Estimates, from a fitted model

At ambient conditions the ML-estimated characteristic Debye temperature of HoTiGa is 300 K.
YNi2B2O has an ML-estimated bulk modulus of 208 GPa.
This thesis concerns Na2CoC4N4, which has an ML-estimated melting temperature of 580 K.
Here we consider Ti0.05Zr0.95, which has an ML-estimated Debye temperature of 260 K.
As for Ba3V2Se3O11, its ML-estimated Debye temperature is 302 K.
Cd0.6Be0.4S has an ML-estimated thermal conductivity of approximately 2.6 W/mK.
Key facts about Be3VH9IrNO5
• ML-estimated atomic volume: 8.35 Å³ per atom
What's the ML-estimated thermal conductivity of Pr2CdGeAs2P2? It's 1.59 W/m·K.
Input parameters for LaCaPO: ML-estimated band gap = 1.8 eV
The ML-estimated band gap of CsY(TeO3)2 is roughly 3.56 eV.
Per our discussion, Ca5Ga3Fe (P63/mcm) has an ML-estimated Debye temperature of 330 kelvins.
At ambient conditions the ML-estimated band gap of GeS0.35Se0.65 is 1.06 electron-volts.
K0.9Rb2.1Sb2Au3 has an ML-estimated Debye temperature of 110 K at room temperature.
Typical value at room temperature, ML-estimated band gap energy of Tb0.98Gd0.02V2BiO8: 2.57 eV
The standard ML-estimated band gap of KSrCClO3 is 6.4 eV.
Input parameters for Mg0.8In2.1Ag0.085Cu0.015Te4: ML-estimated band gap energy = 1.15 eV